Neural-network predictions for possibly hypothetical materials

Formula, Space group, Case, Functional, Remark, Result
Sr2CoTaO6, Fm-3m, chlorine substitutional on oxygen (Cl(O)), ML-HSE06, further charges may be stable, (+/0) charge transition level above the VBM 2.67 eV
RbNbO3/SrZrO3 on PbSnO3(001), -, -, an ML model of a dielectric-dependent hybrid+SOC, this method failed a lab check, valence band offset ΔEv (positive if lower in SrZrO3) 0.71 eV
Y2InGe2, P4/mbm, (211) face, ML-r²SCAN, -, surface energy γ 0.86 J/m2
cubic YNiBi(110) covered by fcc Ni(110), -, -, ML-r2SCAN+rVV10 with HSE06 band edges, this method failed a lab check, n-type Schottky barrier 0.22 eV
413 MAX phase AlTi4N3(0001)/cubic PdCu3(111) interface, -, -, ML-r2SCAN+rVV10, this method failed a lab check, work of separation W_sep 4.61 J/m2
gallium fluoride, Pm-3m, fluorine self-interstitial (F(i)), ML-r2SCAN with HSE06 band edges, further charges may be stable, (+/0) charge transition level above the VBM 1.22 eV
amorphous Zr63Ta33Sc4 oxide, -, -, ML-r²SCAN, a learned potential made the glass, εs 22.2
RaZnP2O7, P-1, -, ML-r2SCAN+rVV10, -, predicted band gap Eg 5.13 eV
V6Fe5Rh, P4mm, -, ML-r²SCAN, -, predicted band gap Eg 0.00 eV
CeAu4Ga2, P42/mnm, -, ML-r²SCAN, -, formation enthalpy -0.53 eV/atom
NaPbB5O9, P21/c, iron substitutional on sodium (Fe(Na)), ML-DD-RSH-CAM, further charges may be stable, (+/0) charge transition level above the VBM 5.95 eV
C12H12O6Sb2Pb, C2/c, -, ML-r2SCAN+rVV10, -, effective mass of electrons 2.70 mₑ
Ba2IrNSe, P4/mmm, -, ML-r²SCAN, -, bulk resistivity at room temperature 16.1 μΩ cm
MnIr3, C2/m, (001) face, ML-r²SCAN, -, surface energy γ 2.56 J/m2
"In0.375Al0.4375Ga0.1875As/AlPSb (Sb content 68.75%) interface, (001) orientation, at the in-plane lattice constant of AlSb", -, -, ML-HSE06+SOC, this method failed a lab check, conduction band offset ΔEc (positive if lower in In0.375Al0.4375Ga0.1875As) 0.47 eV
In3TaS4, I-43m, "samarium substitutional on tantalum (Sm(Ta)), in the growth limit that most favours this defect", ML-r2SCAN with HSE06 band edges, further charges may be stable, energy of defect formation with the Fermi level at the gap centre 1.71 eV